Estimated by a model fitted to DFT

ML-predicted r2SCAN predicts that B interstitial [-1] in monoclinic ZrO2 has a kinetic barrier to long-range diffusion of 1.57 eV.
ML-predicted HSE06 predicts that F on O's site next to Li on Hf's site in HfO2 (Pca21) has a binding energy (positive if they attract) (F_O(+1) + Li_Hf(+1) → F_O–Li_Hf(+2)) of 0.52 eV.
ML-estimated HSE06 gives Si on the O sublattice as a nearest neighbour of C at a site normally held by Al in α-Al2O3 a charge-conserving binding energy for C_Al(+1) + Si_O(-1) → C_Al–Si_O(0) of 4.47 eV.